Estimated by a model fitted to DFT

formula & space group & case & method & remark & result \\
\hline
alpha-quartz SiO2 & - & As_Si-Na_i complex & estimated HSE06 & - & binding energy (positive if they attract) (As_Si(-1) + Na_i(-1) → As_Si–Na_i(-2)) 0.82 eV \\
rock-salt MgO & - & Cl at a site normally held by O immediately neighbouring Se on the O sublattice & ML-predicted HSE06 & - & binding energy with the Fermi level at the valence band's top -0.55 eV \\
HfO2 & Pca21 & Y on Hf's site next to interstitial O & surrogate HSE06 & shallow levels aren't counted & -1/-3 level below the conduction band minimum 3.63 eV \\
bulk 2H-MoS2 & - & nearest-neighbor pair of an extra, interstitial copper atom and substitutional selenium on the sulfur sublattice & ML-estimated HSE06 & shallow levels aren't counted & CBM-referenced depth of ε(0/-1) 0.06 eV \\
4H-SiC & - & 0 state of substitutional Sn on the C sublattice diffusing with a C vacancy & surrogate r2SCAN & - & migration enthalpy 5.77 eV \\
beta-Si3N4 & P63/m & C-on-N substitution in the first coordination shell of substitutional Ta on the Si site & estimated HSE06 & shallow levels aren't counted & 0/-1 charge-state transition energy above the VBM 4.79 eV \\
zinc-blende InP & F-43m & W_In substitutional defect next to S occupying one P site & estimated HSE06 & shallow levels aren't counted & thermodynamic +2/+1 level above the valence band 0.88 eV \\
anatase TiO2 & - & silicon in place of one oxygen atom beside aluminum on the titanium site & ML-estimated HSE06 & - & binding energy (positive if they attract) (between neutral defects) 2.88 eV \\
wurtzite GaN & - & C on N's site next to Mo on Ga's site & surrogate HSE06 & - & binding energy for E_F pinned at the conduction band's bottom 0.32 eV \\
monoclinic ZrO2 & - & Co atom at an interstitial site beside N replacing an O atom & ML-estimated HSE06 & - & binding energy (positive if they attract) (between neutral defects) 3.02 eV \\
HfZrO4 & Pc & Mn-on-Zr substitution as a nearest neighbour of the V_Hf defect, an ordered alloy & estimated HSE06 & - & binding energy (positive if they attract) (between neutral defects) 0.7 eV \\
zinc-blende SiGe & F-43m & complex of F substituting for Si and Pt occupying one Si site at nearest-neighbour separation, an ordered alloy & ML-predicted HSE06 & - & binding energy with the Fermi level at the valence band's top 0.5 eV \\
c-Si & - & Sb on Si's site next to interstitial Co & ML-predicted HSE06 & - & charge-conserving binding energy for Sb_Si(+1) + Co_i(0) + e⁻ → Sb_Si–Co_i(0) 0.06 eV \\
zircon-type ZrSiO4 & - & first-neighbour pair formed by substitutional La on the Zr site and Li substituting for Zr & ML-estimated HSE06 & - & binding energy (attraction positive) for La_Zr(-1) + Li_Zr(-3) → La_Zr–Li_Zr(-4) -0.68 eV \\
bixbyite In2O3 & - & Hf-on-In substitution with substitutional Cd on the In site as its nearest neighbour & ML-estimated HSE06 & shallow levels aren't counted & +1/0 ionization level above the VBM 0.41 eV \\
diamond (C) & - & As on the C sublattice with Pt substituting for C as its nearest neighbour & ML-predicted HSE06 & shallow levels aren't counted & energy of the 0/-1 transition below the conduction band bottom 2.19 eV \\
rhombohedral LaAlO3 & R-3c & single As atom replacing La and one Na atom in place of a host La atom side by side & ML-estimated HSE06 & shallow levels aren't counted & transition level below conduction band (0/-2) 2.68 eV \\
bulk hexagonal BN & - & I on N's site next to a vacancy of N & ML-estimated HSE06 & - & binding energy (positive if they attract) (Fermi level at the conduction band's bottom) 2.09 eV \\
ZB GaAs & - & Mo on the Ga sublattice as a nearest neighbour of the Sn-on-Ga substitution & estimated HSE06 & shallow levels aren't counted & +1/0 charge-state transition energy above the VBM 0.91 eV \\
SnO2 & P42/mnm & C_Sn–V_Sn complex [-4], rutile & ML-predicted r2SCAN & - & migration barrier 2.5 eV \\
romarchite (SnO) & - & nearest-neighbor pair of phosphorus on the tin site and iodine at an oxygen site & ML-estimated HSE06 & shallow levels aren't counted & +2/0 level relative to the VBM 0.15 eV \\
diamond-cubic Ge & - & P on the Ge sublattice paired with S substituting for Ge at nearest-neighbour distance & surrogate HSE06 & - & binding energy (positive if they attract) (Fermi level at the conduction band's bottom) 0.94 eV \\
HfSiO4 & - & vacancy-assisted Se on O sites (with V_O) with charge 0, zircon-type & ML-estimated HSE06 & - & diffusion barrier 4.37 eV \\
wurtzite AlN & - & vacancy on the N sublattice directly beside one As atom in place of a host N atom & ML-HSE06 & shallow levels aren't counted & 0/-1 thermodynamic level (from VBM) 4.46 eV \\
zinc-blende AlAs & - & Cl at a site normally held by As with C at a site normally held by Al as its nearest neighbour & surrogate HSE06 & - & complex binding energy for total charge +2 0.7 eV \\
β-Ga2O3 & - & Cl_i interstitial paired with interstitial F & estimated HSE06 & - & neutral-state association energy 2.43 eV \\
Si2N2O & - & interstitially diffusing Hf carrying total charge +1, orthorhombic & surrogate r2SCAN & - & long-range migration barrier 1.12 eV \\
wurtzite BeO & - & nearest-neighbour pair of H at an interstitial site and Na occupying one Be site & ML-estimated HSE06 & - & fixed-charge binding energy for Na_Be(0) + H_i(+1) → Na_Be–H_i(+1) 0.71 eV \\
LiTaO3 & R3c & Ar on interstitial sites in charge state 0, rhombohedral & ML-HSE06 & - & kinetic barrier to long-range diffusion 0.92 eV \\
zinc-blende ZnS & - & As_S–V_S pair in the +1 charge state & ML-HSE06 & - & kinetic barrier to long-range diffusion 2 eV \\
2H-WSe2 & P63/mmc & Si atom occupying a W site paired with a Se interstitial & ML-predicted HSE06 & - & binding energy for all-neutral constituents 0.37 eV \\
α-Al2O3 & R-3c & Fe_Al-V_O pair & surrogate HSE06 & shallow levels aren't counted & (-1/-2) level measured from the valence band maximum 7.07 eV \\